Compound & Space group & Case & Functional & Remark & Result \\
\hline
amorphous Ge40Sr33Sn20Zn7 oxide & - & - & ML-r2SCAN meta-GGA & a learned potential made the glass & static relative permittivity ε$_{r}$ 11 \\
IrCs$_{3}$F$_{6}$ & C2/m & - & ML-r2SCAN meta-GGA & - & estimated VBM–CBM gap 3.1 eV \\
NbBaSbO$_{6}$ & P-31c & W atom occupying a Sb lattice site (W$_{Sb}$) & ML-r2SCAN with HSE06 band edges & further charges may be stable & (+/0) defect level above the top of the valence band 3.4 eV \\
LaScO$_{3}$/Ca$_{0.5}$Pb$_{0.5}$Zr$_{0.5}$Hf$_{0.5}$O$_{3}$ interface, coherently strained to (001)-oriented Ba$_{0.5}$Pb$_{0.5}$SnO$_{3}$ & - & - & an ML model of a dielectric-dependent hybrid + SOC & this method failed a lab check & E$_{c}$(second layer) - E$_{c}$(first layer) -0.7 eV \\
AgRb$_{3}$S$_{2}$ & R-3c & - & ML-HSE06 hybrid DFT & - & estimated VBM–CBM gap 3.2 eV \\
PbSn(BO3)2 & Amm2 & (211) surface & ML-r2SCAN meta-GGA & - & surface energy per unit area 0.9 J/m² \\
BaCuTaO6 & C2 & - & ML-HSE06 hybrid DFT & - & estimated VBM–CBM gap 2.6 eV \\
MgTb$_{2}$BaO$_{5}$ & Pnma & - & ML-HSE06 hybrid DFT & 4f levels left out & estimated VBM–CBM gap 5.0 eV \\
Pb$_{4}$Pd$_{2}$IrLiO$_{13}$ & P4 & - & ML-r2SCAN+U & - & rigidity modulus 59 GPa \\
TiY$_{2}$O$_{7}$ & C2/m & neutral O-site vacancy (V$_{O}$), oxygen chemical potential at its upper limit & ML-r2SCAN meta-GGA & - & defect formation enthalpy ΔH$_{f}$ 0.1 eV \\
melt-quenched amorphous As$_{0.3}$Te$_{0.43}$Se$_{0.05}$S$_{0.22}$ & - & - & ML-r2SCAN+rVV10 & a learned potential made the glass & elastic modulus 18 GPa \\
AlO$_{4}$N (101) surface & P2$_{1}$ & from the bulk band edges & ML-HSE06 hybrid DFT & - & ionization potential (IP) 9.5 eV \\
Hg0.1875Mg0.8125S/ZnSe on GaAs(001) & - & - & ML-HSE06 + SOC & this method failed a lab check & E$_{c}$(second layer) - E$_{c}$(first layer) 0.2 eV \\
Immm Nb₃B₄(101) contact on I4̄2m Cu₂ZnGeS₄(001) & - & - & ML-r2SCAN+rVV10 with HSE06 band edges & this method failed a lab check & electron barrier height 0.9 eV \\
NiCa$_{2}$AsN & P4/mmm & neutral N-site vacancy (V$_{N}$), nitrogen chemical potential at its upper limit & ML-r2SCAN meta-GGA & - & defect formation enthalpy ΔH$_{f}$ 2.5 eV \\
Ta$_{3}$N$_{5}$(110) (pseudobrookite type)/Pd(001) interface & - & - & ML-r2SCAN+rVV10 with HSE06 band edges & - & electron barrier height 0.8 eV \\
GaAs$_{1-x}$P$_{x}$ (x = 0.75)/GaP interface, coherently strained to (110)-oriented Al$_{0.875}$Ga$_{0.125}$P & - & - & ML-HSE06 + SOC & this method failed a lab check & E$_{v}$(first layer) - E$_{v}$(second layer) 0.2 eV \\
Ti2TaWB4 & Pmm2 & (111) surface & ML-r2SCAN meta-GGA & - & work function φ 4.4 eV \\
YLaCa$_{4}$B$_{4}$ & P4/mbm & - & ML-r2SCAN meta-GGA & - & ω$_{p}$ 2.5 eV \\
Fd-3m NdMg2(100) on F-43m TiPtSn(100) & - & - & ML-r2SCAN+rVV10 with HSE06 band edges & this method failed a lab check; 4f levels left out & electron barrier height 0.6 eV \\
Pd$_{2}$Ni$_{3}$TcAl$_{2}$ & C2/m & - & ML-r2SCAN meta-GGA & - & E$_{form}$ -0.4 eV/atom \\
α-BiAsO$_{4}$ & - & C atom occupying an As lattice site (C$_{As}$), in the growth limit that most favours this defect & ML-r2SCAN with HSE06 band edges & further charges may be stable & formation energy with the Fermi level at midgap 1.2 eV \\
ZrGa$_{2}$ contact on CdTe(001) & - & - & ML-r2SCAN meta-GGA & - & interface energy E$_{int}$ 0.6 J/m² \\
PuPtCsSe$_{3}$ & Cmcm & - & ML-r2SCAN+rVV10 & - & E$_{form}$ -1.3 eV/atom \\